Estimates for ideal, clean interfaces

## Fm-3m TbTe(100) on P63/mmc Be(0001)
ML-estimated r2SCAN+rVV10 results
work of separation: 1.3 J/m²

## Cmce Ga(001) on P63/mcm Hf5Si3(10-11)
ML-estimated r2SCAN+rVV10 results
work of separation: 2.8 J/m²

## Im-3m Na(110) on P63/mmc Hf(10-10)
ML-estimated r2SCAN+rVV10 results
work of separation: 1.2 J/m²

## cubic Mg$_2$Sn(110) on a cubic BaSnO$_3$(110) substrate
ML-estimated r2SCAN+rVV10 results
work of separation: 1.8 J/m²

## cubic Ir(111) on a rhombohedral NiS(10$\bar{1}$1) substrate
ML-estimated r2SCAN+rVV10 results
work of separation: 2.7 J/m²

## orthorhombic GeS(001) on a rhombohedral RbLuSe$_2$(0001) substrate
ML-estimated r2SCAN+rVV10 results
work of separation: 0.3 J/m²

## hexagonal WSe$_2$(0001) on a trigonal SiO$_2$(10$\bar{1}$0) substrate
ML-estimated r2SCAN+rVV10 results
work of separation: 0.4 J/m²

## orthorhombic YGe$_3$(021) on an orthorhombic Cu$_2$GeTe$_3$(101) substrate
ML-estimated r2SCAN+rVV10 results
work of separation: 1.2 J/m²